Estimates, from a fitted model

# ML-estimated index of refraction; ML-estimated thermal conductivity [W/(m K)]
LiNiAsO4: 1.80, 4.6
Zn0.986Te0.755Sb0.2331As0.0259: 3.04, 4.2
Ga2B0.1Al0.9Sb3: 3.84, 8
Cs2NiF4: 1.49, 1.4